ML-r2SCAN+rVV10 gives BiAg2GaSe4 [Pnma] a CBM effective mass of 0.5 mₑ.
ML-r2SCAN gives BiAsS3 [Pnma] a CBM effective mass of 0.3 mₑ.
ML-r2SCAN gives Cs2SrS2O8 [R-3m] a CBM effective mass of 0.5 mₑ.
ML-r2SCAN+rVV10 gives AlGaHgTe3Se [P1] a CBM effective mass of 0.23 mₑ.
ML-r2SCAN+rVV10 gives C10H10FBrO3S [P-1] a CBM effective mass of 7 mₑ.
ML-r2SCAN+rVV10, without spin-orbit coupling, over all directions gives HgAg48S23 [Amm2] a CBM effective mass of 0.3 mₑ.
ML-r2SCAN+rVV10 gives Zn2In10Hg3Te12Se8 [P-1] a CBM effective mass of 0.13 mₑ.
ML-r2SCAN gives TaGa3O7 [P-1] a CBM effective mass of 0.6 mₑ.
ML-r2SCAN+rVV10 predicts that Ga3In2AlAs3P3 [Pmm2] has a CBM effective mass of 0.11 mₑ.
ML-r2SCAN predicts that Au3Lu2Cs4I6Cl [R-3m] has a CBM effective mass of 0.6 mₑ.
ML-r2SCAN+rVV10 predicts that C6H8ClNO [P2_1/c] has a CBM effective mass of 5 mₑ.
ML-r2SCAN+rVV10 gives Sr3SSe2 [Immm] a CBM effective mass of 0.4 mₑ.
ML-r2SCAN predicts that Ca2TeSe [Fd-3m] has a CBM effective mass of 0.4 mₑ.
ML-r2SCAN gives RbTcF8 [P4/nmm] a CBM effective mass of 11 mₑ.
ML-r2SCAN+rVV10 predicts that NpPSe2S2 [P-1] has a CBM effective mass of 4 mₑ.
ML-r2SCAN gives NiAg18N6Se5O18 [P3] a CBM effective mass of 0.8 mₑ.